Surrogate-model predictions

With ML-r2SCAN+rVV10, we obtain for a film of hexagonal Hf(10-10) on cubic Ta3Al2C(100) an interfacial work of separation of 4.79 J/m².

With ML-r2SCAN+rVV10, we obtain for a film of cubic AcH2(110) on tetragonal Ta3B2(111) an interfacial work of separation of 1.83 J/m².

With ML-r2SCAN+rVV10, we obtain for a film of orthorhombic CaCl2(010) on layered LiNbO2(0001) an interfacial work of separation of 0.29 J/m².

With ML-r2SCAN+rVV10, we obtain for a Mo(110) coating on FeB-type ZrSi(111) (remark: this method has passed no lab check, and failed one on pairs that react) an interfacial work of separation of 4.15 J/m².